formula, symmetry, method, mean electron effective mass [electron masses]
strontium molybdate(VI) (SrMoO₄), "P2₁/c, monoclinic", ML-r²SCAN, 5.8
Sn₂GeBr₆, "P3̄m1, trigonal", ML-r²SCAN+rVV10, 0.43
Rb2ICl, R-3m, ML-r²SCAN+rVV10, 0.39
Ca(NaSO4)2, P21/c, ML-r²SCAN, 0.56
zircon thorium orthogermanate, -, ML-r²SCAN, 0.52
SrNaP₃, "Fmmm, orthorhombic", ML-r²SCAN, 0.51
Sn₂Pd₂O₇, "P1̄, triclinic", "ML-HSE06 with spin-orbit coupling where it matters, over all directions", 1.19
Rb₉Na₃Mn₂Fe₆S₁₆, "Pnma, orthorhombic", ML-r²SCAN+rVV10, 16.0
La₄Co₂NiSn₂O₁₄, "P3̄m1, trigonal", ML-r²SCAN+U, 2.61
K₂Ce₂SnTe₆, "I4₁cd, tetragonal", ML-r²SCAN+rVV10, 19.8
Y₃Cr₂CuSbO₁₄, "F222, orthorhombic", ML-r²SCAN+U, 7.1
Ba9La2Zn5Ir6O29, Cmm2, ML-HSE06, 4.2
Ra₄MnTeO₈, "Cmmm, orthorhombic", ML-r²SCAN+U, 0.49
Li2CuO2F, P-1, ML-r²SCAN+U, 2.07
Ca₆Ta₂Cr₃SbO₁₈, "P1, triclinic", ML-r²SCAN+U, 1.38
C7H9IN4O4S, P-1, ML-r²SCAN+rVV10, 7.2
Na2SrGa2Se4S3, P-1, ML-r²SCAN+rVV10, 0.62
Ra₇As₆O₂₂, "P2₁/c, monoclinic", ML-r²SCAN, 0.45
Si₃As₂Se₃, "P1, triclinic", ML-r²SCAN+rVV10, 0.46
RbTl₂MoF₈, "P2₁/c, monoclinic", ML-r²SCAN+U+rVV10, 7.9
NaFe2S3, Cmcm, ML-r²SCAN, 5.8
LaBiP₃PdS₁₁, "C2/m, monoclinic", ML-r²SCAN+rVV10, 4.1
CoTeH₂₀C₂₁N₂O₈, "P1̄, triclinic", ML-r²SCAN+rVV10, 5.8
trizirconium tetranitride (Zr₃N₄), "P3̄m1, trigonal", ML-r²SCAN, 0.68
Rb₄Zn₂Mo₃S₃I₁₁, "R3, rhombohedral", ML-r²SCAN, 2.13
TiV2O7, Pa-3, ML-r²SCAN, 0.90
NaSi₃, "P2₁/m, monoclinic", ML-r²SCAN+rVV10, 0.35
Rb₂WO₂Se₂, "C2/c, monoclinic", ML-r²SCAN+rVV10, 1.66
TlCdO₂Br, "P2₁/m, monoclinic", ML-r²SCAN, 0.227
P₁₆H₁₅Cl₂NO₂S, "P1̄, triclinic", ML-r²SCAN+rVV10, 4.5
AgSnAsTe₃, "P2₁/m, monoclinic", ML-r²SCAN+rVV10, 0.220
La₂SnTe₂S₃, "Pnma, orthorhombic", ML-r²SCAN, 0.44